Estimates, from a fitted model

For each compound: ML-estimated formation enthalpy [eV atom⁻¹]; ML-estimated coefficient of thermal conductivity [W m⁻¹ K⁻¹]; ML-estimated volume per atom [Å³]; ML-estimated Debye characteristic temperature [kelvin]; ML-estimated compression modulus [GPa]
Pt3N = 0.24 20.6 13.6 240 240
Al2MgNi = -0.38 55 15.6 464 92
AgSe2 = -0.08 5.9 23 186 56
IrPt2 = 0.07 74 14.6 300 310
Nb2Fe3Ni (P63/mmc) = -0.17 9.1 13.2 431 211
BrAl2Cu (Cmcm) = -0.46 17.0 20 282 48.4
Sn2CuS4 = -0.47 1.68 21 248 58
LaB12 = -0.33 81 8.5 1029 214
LiAsSe = -0.69 1.80 21 236 29.7
Y2Tc2O7 = -2.8 3.79 12.1 527 185
Ag2PF5 = -2.0 0.68 14.4 165 28.2
GaBe3 = 0.00 72 10.3 711 107
In5Co2 = -0.07 6.3 19.4 278 92
Sr3Mo2O9 = -2.7 2.05 14.1 347 72
CaDy2O4 = -3.7 2.12 14.0 406 120
Al2WO6 = -2.9 11.4 9.7 734 232